Q: What does ML-r2SCAN+rVV10 give for a-Ta0.76Zr0.17Ti0.07Ox (remark: a learned potential made the glass)?
A: The Young's modulus is 98 GPa.

Task: estimate the ML model of the study of a defect (r2SCAN, against HSE06's band edges) result for magnesium incorporated on the silicon sublattice (Mg_Si) in cubic Gd2Si2O7 (#227) (remark: further charges may be stable).
Answer: defect formation energy E_f (E_F at midgap, most favorable chemical potentials) -0.74 eV

Task: estimate the ML-HSE06 + SOC result for the ZnxMg1−xSe (x = 0.75)–ZnS1−xTex (x = 0.375) heterointerface on a (110) In0.25Ga0.75As substrate (remark: this method failed a lab check).
Answer: E_v(first layer) - E_v(second layer) -0.67 eV

Q: What does ML-DFT (r2SCAN) give for cubic ZnAs2 (zinc arsenide) (#205)?
A: The bulk elastic modulus is 69 GPa.

Q: What does ML-DFT (r2SCAN) give for ZnCdIn4Ge2P8 (I4mm)?
A: The bulk elastic modulus is 70 GPa.

Task: estimate the ML-r2SCAN+rVV10 result for orthorhombic ScSi(010) on monoclinic V2Se9(110) (remark: this method failed a lab check).
Answer: separation work 1.87 J m-2

Q: What does ML-r2SCAN+D3 give for a-S0.62Si0.2Te0.18 (remark: a learned potential made the glass)?
A: The ΔE_form is -0.34 eV per atom.

Task: estimate the ML-r2SCAN+rVV10 result for rhombohedral MgPdF6(01-12) on hexagonal MoS2(0001) (remark: this method failed a lab check).
Answer: separation work 0.30 J m-2

Q: What does ML-r2SCAN+rVV10 on a learned potential's paths give for tellurium hopping between interstitial positions in tetragonal RbSiTe2 (#121) (path: the easiest)?
A: The activation barrier for hopping is 0.37 eV.

Q: What does an ML model of the study of a defect (r2SCAN+rVV10, against HSE06's band edges) give for a hydrogen interstitial defect (H_i) in orthorhombic GaSiAs (#36) (remark: further charges may be stable)?
A: The defect formation energy E_f (E_F at midgap, most favorable chemical potentials) is 1.73 eV.

Q: What does ML-hybrid DFT (HSE06) give for C12H14N10S (P-1)?
A: The estimated bandgap energy is 3.72 eV.

Task: estimate the ML-DFT (r2SCAN) result for the dilute limit of Pt doping in hexagonal Al (#194).
Answer: enthalpy of solution from the pure element -2.08 eV

Q: What does ML-HSE06 + SOC give for the In0.3125Al0.6875As0.6875Sb0.3125–In0.0625Al0.9375As0.625Sb0.375 heterointerface on a (001) GaAs substrate (remark: this method failed a lab check)?
A: The E_v(first layer) - E_v(second layer) is 0.13 eV.

Q: What does ML-DFT (r2SCAN) give for orthorhombic intermetallic V2W3Cr (#65)?
A: The bulk elastic modulus is 268 GPa.

Q: What does ML-DFT (r2SCAN) give for Pb in the Ru matrix (T = 500 K)?
A: The grain-boundary segregation free energy ΔG_seg is -1.02 eV.

Task: estimate the ML-DFT (r2SCAN) result for amorphous Y53Al28La11S8 oxide (remark: a learned potential made the glass).
Answer: ΔE_form -3.47 eV per atom

Q: What does ML-DFT (r2SCAN) give for amorphous In83Sn11Fe6 oxide (remark: a learned potential made the glass)?
A: The static dielectric constant is 16.1.

Task: estimate the ML-r2SCAN with HSE06 band edges result for V5Si3 on diamond(111) (remark: this method failed a lab check).
Answer: barrier height Φ_Bn 4.04 eV

Q: What does ML-r2SCAN+rVV10 with HSE06 band edges give for MoSe2 monolayer in contact with TiS2 (remark: this method failed a lab check)?
A: The barrier height Φ_Bn is 1.73 eV.

Task: estimate the ML-DFT (r2SCAN) result for rhombohedral La2O3 (lanthanum oxide) (#167).
Answer: r2SCAN electronic dielectric constant 4.17

Task: estimate the ML model of the study of adsorption in HSE06 (starting from r2SCAN's structures) result for tetragonal CTi4O10 (101) (#88).
Answer: sulfur adsorption energy calculated with the HSE06 hybrid functional 1.06 eV

Task: estimate the ML-hybrid DFT (HSE06) result for InSi24As7P (P-3m1).
Answer: estimated bandgap energy 0.04 eV

Task: estimate the ML-DFT (r2SCAN) result for monoclinic MgAl2Ta2O9 (magnesium aluminum tantalum oxide) (#9).
Answer: r2SCAN electronic dielectric constant 4.09

Q: What does ML-r2SCAN+rVV10 give for a neutral S vacancy in Be4SeS3 (Pmn21) (S-rich)?
A: The formation energy E_f is 5.31 eV.

Q: What does ML-hybrid DFT (HSE06) give for Bi on Cu's site in CuBiS3 (R-3) (remark: further charges may be stable)?
A: The (+1/0) CTL above the VBM is 0.70 eV.

Q: What does ML-r2SCAN+rVV10 give for orthorhombic YSe (yttrium selenide) (#21)?
A: The shear modulus is 40.6 GPa.

Task: estimate the ML-r2SCAN+rVV10 result for a-Ba0.37Ta0.31Al0.28Ti0.04O1.65 (remark: a learned potential made the glass).
Answer: density ρ 5.65 g cm⁻³

Q: What does ML-r2SCAN+rVV10 give for rhombohedral PaTlAg2Cl10 (protactinium thallium silver chloride) (#166)?
A: The hole mass is 3.6 m_e.

Q: What does ML-r2SCAN+rVV10 give for monoclinic Nb2Se3(10-1) on cubic AlAs(110) (remark: this method failed a lab check)?
A: The separation work is 0.36 J m-2.

Q: What does ML-r2SCAN with HSE06's shift give for a-Zr0.37La0.35Al0.28O1.69 (remark: a learned potential made the glass; this method failed a lab check)?
A: The estimated band gap energy by the Tauc method is 5.40 eV.

Task: estimate the ML-DFT (r2SCAN) result for a dilute Ru solute in Rh (Fm-3m).
Answer: enthalpy of solution from the pure element 0.11 eV

Q: What does ML-r2SCAN+D3 give for a-S0.88As0.12 (remark: a learned potential made the glass)?
A: The ΔE_form is 0.02 eV per atom.